These calculated values have been blurred a little, so none is exact

- HfSiO4 in I41/amd, N at an O site beside N at an O site: approximate HSE06 (remark: the host may rearrange around N_O–N_O(+3)) +3/+2 level, VBM-referenced 1.25 eV
- silicon, Ge on Si's site next to S on Si's site: approximate HSE06 binding energy (positive if they attract) (Fermi level at mid-gap) 0.24 eV
- rhombohedral LaAlO3 in R-3c, complex of F in place of one O atom and Si on the Al site: approximate HSE06 neutral complex dissociation energy 0.2 eV
- α-quartz SiO2 in P3221, N at an O site beside N at an O site: approximate HSE06 (remark: the host may rearrange around N_O–N_O(+2)) binding energy (attraction positive) for N_O(+1) + N_O(+1) → N_O–N_O(+2) 2.29 eV
- bixbyite Y2O3, Al on Y's site next to Si on Y's site: approximate HSE06 equilibrium binding energy at mid-gap 1.21 eV
- polar orthorhombic HfO2, first-neighbour pair formed by the Ti-on-Hf substitution and substitutional Y on the Hf site: approximate HSE06 charge transition level (-2/-3) below the conduction band minimum 1.02 eV
- cubic BAs in F-43m, As vacancy: approximate HSE06 (remark: v_As(0) can rearrange into a lower defect; v_As(-1) can rearrange into a lower defect) E(0/-1) − E_VBM 1.7 eV
- orthorhombic Si2N2O, complex of C replacing a N atom and substitutional O on the N sublattice: approximate HSE06 charge-conserving binding energy for C_N(0) + O_N(+1) → C_N–O_N(+1) -0.01 eV